Approximate values: calculated results with some random noise added.

For the ScZn/4H-SiC(0001) contact (remark: this method failed its lab check), the hole barrier at the approximate r2SCAN with HSE06 band edges level of theory is 1.56 eV.
System: a Ta2N(10-10) contact on CuCl(110) (remark: this method failed a lab check: a barrier's change between two metals on one substrate); functional: approximate r2SCAN+rVV10 with HSE06 band edges; hole barrier: 1.89 eV.
Our approximate r2SCAN+rVV10 with HSE06 band edges estimate of the hole barrier for a Ta2GaC(0001) contact on 4H SiC(0001)A (remark: this method failed a lab check: a barrier's change between two metals on one substrate) is about 1.32 eV.
The approximate r2SCAN with HSE06 band edges data give the hole barrier for the Pt/Ge(110) contact as -0.26 eV.
We consider the Sn/6H-SiC(0001) contact (remark: this method failed its lab check), for which the approximate r2SCAN with HSE06 band edges hole barrier is 2.56 eV.
We report the approximate r2SCAN with HSE06 band edges hole barrier for the Pt/CdS(10-10) contact (remark: this method failed a lab check: a barrier's change between two contacts on one III–V crystal; this method failed a lab check: a barrier's change between two nitrides or other such compounds on Si or Ge) as about 1.6 eV.
For the hole barrier of a-Ga0.9Zr0.1O1.55/GaSb (remark: a learned potential made the glass; this method failed its lab check), approximate r2SCAN with hybrid band edges yields 4.08 eV.
The hole barrier that approximate r2SCAN with HSE06 band edges assigns to the Ni3Ge/Ge(001) contact is -0.27 eV.
The hole barrier for a film of crystalline NbN on a-Al2O3 (remark: a learned potential made the glass; doubtful), according to approximate r2SCAN with HSE06 band edges, is 4.65 eV.
The approximate r2SCAN with hybrid band edges hole barrier for a-Si0.6La0.4O1.8/ML WSe2 (remark: a learned potential made the glass; this method failed its lab check) is about 2.40 eV.
We report the approximate r2SCAN with hybrid band edges hole barrier for a-Nb0.7Mg0.3O2.05/ML MoS2 (remark: a learned potential made the glass; this method failed its lab check) as 2.88 eV.
